Estimates for ideal, clean interfaces

Within estimated r2SCAN+rVV10, YScO<sub>3</sub> (001) on BaSiN<sub>2</sub> (010) is found to have an ideal work of separation of 0.55 J m⁻².
TiAl<sub>3</sub> (001) on Ag<sub>2</sub>SO<sub>4</sub> (111) was studied in estimated r2SCAN+rVV10 (remark: this method failed a lab check: work of separation), where its ideal work of separation equals 2.06 J m⁻².